Approximate values from a learned model (not calculations).

We ran ML-HSE on CaO₁₀Si₄Sn (P4/ncc, #130) and found that its electronic permittivity is 2.9.

We ran ML-r2SCAN with HSE06 band edges on N on O's site in Ag2Zr(SeO3)2F2 (Cmce) (remark: further charges may be stable) and found that its transition level above valence band (0/-1) is 1.3 eV.

When the cubic Fe$_3$AuSi (1 1 0) surface (P2$_1$3) is calculated with ML-RPBE, the adsorption energy of O by RPBE is -0.4 eV.

We ran ML-r²SCAN on monoclinic TiZrPd$_2$Au$_4$ (P2/c) and found that its bulk modulus is 167 GPa.

When H-terminated diamond(110) covered by PdCu$_3$ is calculated with ML-r2SCAN with HSE06 band edges (remark: this method failed a lab check), the electron barrier is 4.9 eV.

When VSbO5 (Cc) is calculated with ML-r2SCANh, the electronic permittivity is 4.0.

When hexagonal WN(10$\bar{1}$0) on rhombohedral RbTmO$_2$(10$\bar{1}$4) is calculated with ML-r2SCAN+rVV10 with HSE06 band edges (remark: this method failed a lab check; 4f levels left out), the electron barrier is 2.1 eV.

When P4/nmm LaOF(100) on P-43m Cu3TaS4(110) is calculated with ML-r2SCAN+rVV10 with HSE06 band edges, the valence offset (film less substrate) is -1.5 eV.